crystal & space group & functional & remark & result \\
\hline
Si0.6875Ge0.3125/Si0.5Ge0.5 on a (001) Si0.875Ge0.125 substrate & - & ML-HSE06+SOC & this method failed a lab check & CBM of Si0.5Ge0.5 relative to Si0.6875Ge0.3125 0.08 eV \\
rhombohedral Ti3AlCdSi9Pt6 & R3m & ML-r²SCAN & - & K_0 158 GPa \\